formula  symmetry  system  theory  result
orthorhombic B5As2PSe3  Pmm2, no. 25  calculated at 300 K  ML-DFT-r2SCAN  lattice thermal conductivity κl in the absence of isotopic disorder 115 W/m·K
Ca4TaVAs6  Pm  -  ML-DFT-r2SCAN  direction-averaged coefficient of linear thermal expansion (CLTE) at 300 K 13.7 10⁻⁶/K
ScZn/InAs(001) Schottky junction  -  -  ML-DFT-r2SCAN  interfacial energy -0.70 J/m²
monoclinic Mg2Se3O8(100)  C2/c, no. 15  -  an ML model of the study of adsorption in HSE06 (starting from r²SCAN's structures)  energy of adsorption of OH from the Heyd–Scuseria–Ernzerhof (HSE06) functional 2.17 eV